Machine-learning estimates, not calculations

* SiC, Fe_Si + V_Si complex in the +1 charge state, 4H: ML-HSE06 migration barrier 5.26 eV
* O2 Ti1 [P4<sub>2</sub>/mnm, tetragonal], vanadium diffusing interstitially, rutile, q=+2: ML-DFT-HSE06 migration barrier 1.57 eV